Approximate values from a learned model for known or invented materials (not first-principles results)

ML-r2SCAN+U gives triclinic C₄Fe₂MgO₁₂ (P1̄) an effective mass of a hole (m*h) of 7.3 m_e. ML-r2SCAN+rVV10 predicts that orthorhombic Ag₈Ca₂GeSe₂Te₆ (Pca2₁) has an effective mass of a hole (m*h) of 0.75 m_e. ML-r2SCAN+rVV10 predicts that orthorhombic ordered K₃Mg₀.₅Cd₁.₅I₃BrCl₃ (Ama2) has an effective mass of a hole (m*h) of 2.69 m_e. ML-r2SCAN+rVV10 gives monoclinic LiPbRbSe₂ (C2/m) an effective mass of a hole (m*h) of 2.26 m_e.